According to ML-r2SCAN with hybrid band edges, amorphous SiAsO4 on SiGe3 (remark: a learned potential made the glass; this method failed a lab check) has an electron barrier of 2.70 eV. At the ML-r2SCAN+U level, monoclinic Al₄FeLi₃O₂₈V₈ (P2₁/c) shows a bulk modulus of 100 GPa. At the ML-r2SCAN+rVV10 level, α-cristobalite-structured SiO₂(111) with a Mg(0001) overlayer (remark: this method failed a lab check) shows a work of separation of 0.67 J/m². At the ML-r2SCAN with HSE06 band edges level, Mg at the Al position (Mg(Al)) in triclinic Al₄Ba₃O₉ (P1̄) (remark: further charges may be stable) shows a transition level above valence band (0/-1) of 1.49 eV. At the ML-PBEsol level, Ba4C4Sb (P21/m) shows a shear modulus of 17.8 GPa. At the ML model of the study of a defect (r2SCAN, against HSE06's band edges, with one trapped carrier's self-interaction removed) level, Na at the Ba position (Na(Ba)) in cubic Al₂Ba₃N₄ (Fd3̄m) (remark: further charges may be stable) shows a defect's formation energy in mid-gap, under the growth that favours it of 0.63 eV. According to ML-r2SCAN+rVV10, two-layer SrB₂S₆ (remark: this method failed a lab check) has a work of separation of 0.344 J/m². At the ML-r2SCAN+rVV10 level, Na6MnSe4 (P63mc) (at 300 K) shows an isotopically pure lattice thermal conductivity of 1.03 W/(m K). At the ML-r2SCAN+rVV10 with HSE06 band edges level, the Pnma Sb₂Se₃(101)/F4̄3m BeS(100) heterojunction shows a valence offset (film less substrate) of 0.37 eV. At the ML-HSE06 level, monoclinic C₂H₁₂BI₃N₂ (P2₁/m) shows an estimated band gap of 2.98 eV. According to ML-r2SCAN, tetragonal As₃GeLa₂Rh₄ (P4̄m2) has a plasma frequency of 3.49 eV. According to ML-r2SCAN, ZnO(101̄0) with a TaSi₂ overlayer has an interface energy of 1.26 J/m². According to ML-r2SCAN+rVV10 with HSE06 band edges, a Fm3̄m TiC(100) contact on Cmc2₁ SrBi₂Ta₂O₉(110) (remark: this method failed a lab check) has an electron barrier of 0.86 eV. At the ML-r2SCAN level, monoclinic AsSbZn₂Zr₂ (P2₁/c) shows a bulk modulus of 100 GPa. According to ML-r2SCAN+rVV10, P4̄2₁c Pd₄Se(001)/F4̄3m InP(110) (remark: this method failed a lab check) has a work of separation of 2.68 J/m². According to ML-HSE06, Tl3MnSb2S6 (P-1) has an electronic permittivity of 10.1.